Surrogate-model predictions

monoclinic HfO2 (P21/c), nearest-neighbour pair of one Mn atom in an interstitial position and Mn occupying one Hf site by ML-predicted HSE06 => association energy for Mn_Hf(-1) + Mn_i(+3) → Mn_Hf–Mn_i(+2) 2.16 eV
zinc-blende GaAs (F-43m), V_As-Li_i pair by ML-HSE06 => Fermi-level-dependent binding energy at the conduction band's bottom 0.98 eV